| crystal | space group | system | method | remark | result |
|---|---|---|---|---|---|
| a-Al2O3/ZnPb interface | - | - | ML-r2SCAN | a learned potential made the glass; this method failed a lab check | effective work function 4.0 eV |
| single-layer PtSe2/Cd(10-10) interface | - | - | ML-r2SCAN+rVV10 | - | unrelaxed work of separation 0.5 J/m² |
| interface of KSb0.5Ta0.5O3 with KTaO3, coherently strained to (001)-oriented SrZr0.5Ti0.5O3 | - | - | an ML model of a dielectric-dependent hybrid + SOC | this method failed a lab check | hole barrier from the first layer into the second -0.3 eV |
| rhombohedral Na6GaGe2(0001) surface | R-3m | - | ML-RPBE | - | adsorption energy of OH by RPBE -0.9 eV |
| orthorhombic cesium tetrabromozincate(011) surface | Pnma | from the bulk band edges | ML-r2SCAN+rVV10 | - | ionization potential 6.4 eV |
| interface of β-AlGa0.5In0.5O3 with β-Ga1.25Al0.75O3, coherently strained to (001)-oriented β-In0.25Ga1.75O3 | - | - | an ML model of a dielectric-dependent hybrid + SOC | this method failed a lab check | hole barrier from the first layer into the second 0.0 eV |
| amorphous SiAlYOxNy (Si:Al:Y = 47:28:25, O:N = 77:23) | - | - | ML-r2SCAN | a learned potential made the glass | formation energy -2.7 eV/atom |
| amorphous Ge0.26Sb0.27S0.47 | - | - | an ML model of a learned potential | - | density 4.0 g/cm³ |
| monoclinic Bi3Br7Cl | Cm | - | ML-r2SCAN+rVV10 | - | formation energy -0.8 eV per atom |
| tetragonal Zr3Al5(001) surface | I4/mmm | - | ML-RPBE | - | adsorption energy of OH by RPBE -1.0 eV |
| IrGa/AlSb(110) stack | - | - | ML-r2SCAN | - | interface energy 0.2 J/m² |
| Sr2B2O5(001) [P21/c] with a LaTe(100) [Fm-3m] overlayer | - | - | ML-r2SCAN+rVV10 | this method failed a lab check | work of separation 0.6 J/m² |